Crystal	Space group	Method	Estimated bandgap energy [eV]
SrPdPt4	P-6m2, no. 187	ML-r²SCAN	0.00
LaCo2Ga2	P6mm, no. 183	ML-r²SCAN	0.00
Ca6La3Si2Pt5	P6/mmm, no. 191	ML-r²SCAN	0.00
Pt2Zn3Li	C2/m, no. 12	ML-r²SCAN	0.00
Zr3Ta8Pb2O14	P4/nmm	ML-r²SCAN	0.00
MgMo8Pt4Rh3	I-4m2, no. 119	ML-r²SCAN	0.00
BaSr3Pb2	Pmc21	ML-r²SCAN	0.33
TlPbCuSiO4	P2_1, no. 4	ML-r2SCAN+U+rVV10	2.14
C7H11MnN5O7	P-1, no. 2	ML-r2SCAN+rVV10	1.75
Sr4Mg10HgAs2Au8	I-4, no. 82	ML-r²SCAN	0.00
Ca2(SO3)(SO4)	P-1, no. 2	ML-r²SCAN	5.37
Mg2Zr12HgAu15	P4/mmm, no. 123	ML-GGA-PBEsol	0.00
KNaLuTaO5	P4/nmm, no. 129	ML-r²SCAN	3.85
FeMoO3	P63/mmc	ML-r2SCAN+U	1.27
MnSbS2Br	C2/m, no. 12	ML-r2SCAN+rVV10	1.61
V5Ru6Ir	Immm, no. 71	ML-r²SCAN	0.00